{"formula": "SrMn2As2", "sg": "I4/mmm", "xc": "ML-DFT-r2SCAN", "vib. free energy (200 K) [meV/atom]": -0.3}
{"formula": "monoclinic Ir5Al2B4", "sg": "Cm", "xc": "ML-DFT-r2SCAN", "remark": "probably metallic, and in good metals electrons carry most of the heat", "lower limit of lattice thermal conductivity [W/m·K]": 1.08}
{"formula": "trigonal NiVAsO6", "sg": "P-31c", "xc": "ML-r²SCAN+U", "estimated band-gap deformation potential dE_g/d ln V [eV]": 1.56}
{"formula": "tetragonal BaAlF5", "sg": "P4/mbm", "xc": "ML-r²SCAN + SOC", "spin-splitting parameter α of the conduction band [eV Å]": 0.0000}
{"formula": "trigonal BaCdMg2", "sg": "P-3", "xc": "ML-r²SCAN+rVV10", "ρλ along the worst axis [×10⁻¹⁶ Ω m²]": 31.4}
{"formula": "InAlSb (In content 37.5%)/InAlSb (In content 50%) heterojunction, pseudomorphic on GaSb(001)", "xc": "ML-HSE06 + SOC", "estimated band gap Eg of In0.5Al0.5Sb [eV]": 1.01}
{"formula": "monoclinic CrSbSe", "sg": "P2_1/c", "xc": "ML-r²SCAN+D4", "Young's modulus (Y) [GPa]": 119}
{"formula": "monoclinic F8H20I4N2O2Pb", "sg": "C2/c", "xc": "ML-r²SCAN shifted to the HSE06 gap + SOC", "estimated excess of the optical onset over the energy gap [eV]": 0.027}
{"formula": "orthorhombic Cs4Ge2Br3H9", "sg": "Amm2", "xc": "ML-DFT-r2SCAN", "density [g cm⁻³]": 3.46}
{"formula": "La6Hf5Bi", "sg": "Immm", "xc": "ML-DFT-r2SCAN", "electrical resistivity times electron MFP [×10⁻¹⁶ Ω m²]": 23.6}
{"formula": "tetragonal SrSm2ZnO5", "sg": "I4/mcm", "xc": "ML-DFT-r2SCAN", "hydrostatic bulk modulus [GPa]": 135}
{"formula": "tetragonal FrNbO3", "sg": "P4mm", "xc": "ML-r²SCAN shifted to the HSE06 gap", "coefficient of direct absorption for 589 nm light [per μm]": 0.0}
{"formula": "rhombohedral BeGeAsSb", "sg": "R3", "xc": "ML-DFT-r2SCAN", "maximum shear piezoelectric coefficient d [pC/N]": 2.77}
{"formula": "tetragonal Hf8Ta8Sn3Ge", "sg": "P-42m", "xc": "ML-DFT-r2SCAN", "average sound velocity [km s⁻¹]": 2.07}
{"formula": "tetragonal CaPdAlN", "sg": "P4/nmm", "case": "neutral N vacancy, N-rich chemical potentials", "xc": "ML-DFT-r2SCAN", "net moment change [Bohr magnetons]": 0.00}
{"formula": "orthorhombic Cu8Zn2Si", "sg": "Immm", "xc": "ML-DFT-r2SCAN", "light transmittance τv of a 10 nm layer [%]": 41.9}
{"formula": "orthorhombic Zr4Ni9SbIr", "sg": "Pnna", "xc": "ML-DFT-r2SCAN", "ε2 at 0.75 eV excluding the intraband (Drude) term": 46.4}
{"formula": "rhombohedral Zn4Se3S", "sg": "R3m", "case": "S antisite on the Zn site", "xc": "ML-DFT-HSE06", "remark": "further charges may be stable", "(1+/0) defect level below the bottom of the conduction band [eV]": 2.15}
{"formula": "rhombohedral Ge4Pd3Ga", "sg": "R-3m", "xc": "ML-DFT-r2SCAN", "remark": "probably metallic, and in good metals electrons carry most of the heat", "lower limit of lattice thermal conductivity [W/m·K]": 0.604}
{"formula": "orthorhombic VHg14As3Pb10Au4Se8", "sg": "Pmm2", "xc": "ML-DFT-r2SCAN", "absolute spin polarisation at the Fermi level [%]": 1.3}
{"formula": "monoclinic C6H12CuCa4OS2", "sg": "Cc", "xc": "ML-r²SCAN+rVV10 shifted to the HSE06 gap", "photon energy hν at the 1 per micron onset of direct absorption [eV]": 4.01}
{"formula": "tetragonal LaCu2H7", "sg": "P4_12_12", "xc": "ML-DFT-r2SCAN", "square of the maximum thickness-mode electromechanical coupling factor [%]": 0.00}
{"formula": "Si-terminated V3Si(111) with a Sr(001) overlayer", "xc": "ML-r²SCAN+rVV10", "separation between the metal and substrate slabs [Å]": 2.01}
{"formula": "orthorhombic Y4Mg20Al7Ga", "sg": "Immm", "xc": "ML-DFT-r2SCAN", "C12 [GPa]": 31}
{"formula": "monoclinic Sc4FeMgGa2", "sg": "P2/m", "xc": "ML-DFT-r2SCAN", "ε2 at 0.75 eV excluding the intraband (Drude) term": 34.1}
{"formula": "tetragonal TiSnO4", "sg": "I-4m2", "xc": "ML-DFT-r2SCAN", "Frohlich constant for electrons": 2.50}
{"formula": "I4/mmm MoSi2(001) on Pnma CaTiO3(001)", "xc": "ML-r²SCAN+rVV10", "interface dipole barrier [eV]": 1.11}
{"formula": "C4H6S3", "sg": "P21/c", "xc": "ML-r²SCAN+rVV10 shifted to the HSE06 gap", "refractive index along the c axis at 589 nm": 2.00}
{"formula": "monoclinic Ba3In2As4", "sg": "C2/c", "case": "(001) surface, from the bulk band edges", "xc": "ML-DFT-r2SCAN", "conduction band minimum below the vacuum level [eV]": 2.37}
{"formula": "tetragonal HoRu2P2B", "sg": "P4/mmm", "xc": "ML-DFT-r2SCAN", "ε2 at 1 eV excluding the intraband (Drude) term": 23.0}
{"formula": "Mg2CdZnO4", "sg": "I-42m", "xc": "ML-DFT-r2SCAN", "vib. free energy (298 K) [meV/atom]": 37}
{"formula": "Fe4RhCd2", "sg": "C2/m", "xc": "ML-DFT-r2SCAN", "logarithmic volume derivative of the magnetic moment": 0.43}